Estimates from a network trained on simulations.

[ML-PBEsol + spin-orbit coupling] BaPtGa (space group P6_3/mmc, hexagonal): electrical resistivity at 300 K = 41 micro-ohm cm
[ML-r2SCAN meta-GGA] Sc2ZrNi9 (space group C2/m, monoclinic): electrical resistivity at 300 K = 21 micro-ohm cm